Y$_{8}$Ti$_{9}$SnB$_{36}$ (R-3m), (01-15) surface plane
functional: ML-r2SCAN
surface formation energy: 2.65 J/m²

amorphous Hf89Al11 oxynitride with 13% N
functional: ML-r2SCAN
remark: a learned potential made the glass
ε(0): 19.7